Formula, Symmetry, Functional, Plasma frequency [eV]
MgSc4Fe3CoSn2, P-6m2, ML-r2SCAN, 2.08
Dy2 P7 Pd12, P-6, ML-r2SCAN, 2.22
Al5 Ge1 Sn5, P-6m2, ML-r2SCAN, 5.48
Al3 Cu2 Ir1 Y3, P-62m, ML-r2SCAN, 3.75
Zr5GaSn4, P4/mmm, ML-r2SCAN, 4.49
Co4 In2 Y3, P4/m, ML-r2SCAN, 2.12
Cu1 Ru2 Sn1, Ama2, ML-r2SCAN, 3.80
Al2 Ca3 Mg7, R-3m, ML-r2SCAN, 4.15
Gd1 Mg18 Mn3 Rh6, P-6m2, ML-r2SCAN, 2.83
ZrTi3Si4, Pm, ML-r2SCAN, 2.33
Hf5 In1, P4/mmm, ML-r2SCAN, 3.57
Fe1 N4 Pr1 Zr2, Cmcm, ML-r2SCAN, 1.81
Co2 Rh9 Zn1, P4/mmm, ML-r2SCAN, 4.73
C2 Ga1 Sn1 Ti4, P-6m2, ML-r2SCAN, 3.79
Si2 Sn3, P63/mmc, ML-r2SCAN, 4.91
Ir1 N3 Sc4 Y12 Zr4, P3m1, ML-r2SCAN, 1.49
SrMgAu2P, I-4m2, ML-r2SCAN, 3.93
Ir1 Ni1 Zn1 Zr1, I-4m2, ML-r2SCAN, 4.80
Mg1 Rh1 Zn2, P3, ML-r2SCAN, 4.64
Au1 Bi1 Mg4, Pm, ML-r2SCAN, 4.09
Ba1 Ga2 Si2, P-3m1, ML-r2SCAN, 2.90
Ba3Sr3Al11Au, P3m1, ML-r2SCAN, 2.71
Au4 Pd3 Zn1, P4/mmm, ML-r2SCAN, 6.11
Cu6 Mg9 Pb6 Si6 Sr4, Cm, ML-r2SCAN, 2.81
In8ScO8, Fm-3m, ML-r2SCAN, 2.19
Bi1 Mn1 Ni2, P-3m1, ML-r2SCAN, 4.73
Ti20V3Co6Rh2W, Immm, ML-r2SCAN, 1.86
Ga1 Hf2 Pd1, I-4m2, ML-r2SCAN, 3.62
Ba2 Ni1 Si4 Zn3, P-4m2, ML-r2SCAN, 4.34
Fe1 La2 O1 Sc1, P4/mmm, ML-r2SCAN, 3.20
Sr4Nb2V3, C2/m, ML-r2SCAN, 2.05
Al2 Au6 Sc19 Zn4, C2/m, ML-r2SCAN, 1.45